README: all listed values are machine-learned estimates of what the stated method would give and should not be cited as calculations or measurements. Some random noise has been added.

According to ML-estimated r2SCAN+rVV10, the relaxed film-substrate work of separation for the Pd(111)/ZrO2(101) (tetragonal zirconia type) stack with B at 8.8 atoms per nm² between the layers (remark: this method failed a lab check: a work of adhesion's change between two substrates) equals 1.17 J/m^2.
If ML-estimated DFT (r2SCAN) is used for the NiGe (MnP type)/Si(100) interface with a single vanadium interstitial (remark: an idealized interface), the resulting minimum segregation energy (interface minus semiconductor interior, at the most favourable site) is -2.0 eV.
Within ML-estimated hybrid DFT (HSE06), the total vacancy-dopant binding energy for a dopant-vacancy complex of composition BeSV in silicon-I (remark: all defects neutral) comes to about 4.5 eV.
Estimated binding energy (energy cost of separating the pair) for neutral defects for a Cu interstitial next to a Ga atom occupying a Si lattice site (Cu_i–Ga_Si) in zinc-blende SiGe (alloy with ordered site occupancy) (ML-estimated hybrid DFT (HSE06)): 1.31 eV.
Applied to a monovacancy with three Al substituted in its first shell in diamond-cubic Ge (Fd-3m) with the Al_i defect attached, ML-estimated hybrid DFT (HSE06) gives the capture energy (drop in energy on adding one neutral interstitial to the neutral cluster) as about 3.5 eV.
